Estimated by a model fitted to DFT

1. Pr₂O₂Se(01-11) on top of RbTmS₂(10-11): ML-estimated r2SCAN+rVV10 work of separation 0.8 J/m²